Surrogate-model predictions

estimated HSE gives a $\mathrm{Mg_{Ge}}$-$\mathrm{Ga_{O}}$ pair in quartz-type germanium oxide (remark: shallow levels aren't counted) a transition level above valence band (+1/0) of 3.75 eV. ML-HSE predicts that a $\mathrm{O_{i}}$-$\mathrm{Al_{Hf}}$ pair in monoclinic hafnium dioxide in P2$_1$/c, No. 14 (remark: shallow levels aren't counted) has a transition level above valence band (+2/+1) of 0.38 eV. estimated HSE predicts that a $\mathrm{Fe_{i}}$-$\mathrm{K_{Ga}}$ pair in monoclinic gallia (remark: shallow levels aren't counted) has a transition level above valence band (0/-1) of 3.09 eV. ML-predicted HSE gives a $\mathrm{Cr_{i}}$-$\mathrm{Cl_{O}}$ pair in sapphire (aluminium oxide) (remark: shallow levels aren't counted) a transition level above valence band (+3/+2) of 3.08 eV. estimated HSE predicts that a $\mathrm{Y_{Al}}$-$\mathrm{S_{N}}$ pair in AlN (aluminium nitride) (remark: shallow levels aren't counted) has a transition level above valence band (0/-1) of 5.6 eV.